# Estimates from a network trained on simulations for real and hypothetical materials (not first-principles results)

## I1 Li1 S1 (space group I4₁/acd, No. 142)
ML-r2SCAN meta-GGA results
shear modulus μ: 9.3 GPa

## Sr7MgZr2In3N5 (space group P-3m1)
ML-r2SCAN meta-GGA results
shear modulus μ: 30.7 GPa

## Al8 Ge1 O14 (space group Pmc2₁, No. 26)
ML-r2SCAN meta-GGA results
shear modulus μ: 72 GPa

## Co1 Hg1 S2 (space group Aem2, No. 39)
ML-r2SCAN+rVV10 results
shear modulus μ: 16.3 GPa

## Ag1 Mn3 Y4 (space group P3̄m1, No. 164)
ML-r2SCAN meta-GGA results
shear modulus μ: 28.1 GPa

## Sr3MnN4 (space group Pmn21)
ML-r2SCAN meta-GGA results
shear modulus μ: 24.7 GPa

## Cl13 Ge3 Na1 Sr3 (space group R3, No. 146)
ML-r2SCAN meta-GGA results
shear modulus μ: 5.5 GPa

## Al3 Cu1 N5 Ta1 (space group I4̄2m, No. 121)
ML-r2SCAN+rVV10 results
shear modulus μ: 76 GPa

## La6Si2PTe3 (space group C2/m)
ML-r2SCAN+rVV10 results
shear modulus μ: 35.9 GPa

## ThTaN3 (space group Pm-3m)
ML-r2SCAN meta-GGA results
shear modulus μ: 153 GPa

## Bi6 Gd6 Zr1 (space group P6/mmm, No. 191)
ML-r2SCAN meta-GGA results
shear modulus μ: 35.9 GPa

## Al1 B12 N10 O6 (space group Amm2, No. 38)
ML-r2SCAN meta-GGA results
shear modulus μ: 60 GPa